Estimated by a model fitted to DFT

compound; theory; work of separation [J/m²]
Cu3Au(111) on top of Hf3Al3C5(0001); surrogate r²SCAN+rVV10; 3.15